Approximate values from a learned model (not simulated directly)

We ran ML-r²SCAN+SOC on Br4 Cl3 Gd2 In2 Sn1 in P21/c and found that its r2SCAN gap with the coupling is 0.73 eV.

When the thallium telluride Tl2Te3 in Pna21 is calculated with ML-r²SCAN+SOC, the r2SCAN gap with the coupling is 0.47 eV.

When the lithium strontium copper nitride Li2SrCu2N2 in I41/amd is calculated with ML-r²SCAN+SOC, the r2SCAN gap with the coupling is 0.31 eV.

When O1 Se1 in P212121 is calculated with ML-r²SCAN+SOC, the r2SCAN gap with the coupling is 1.70 eV.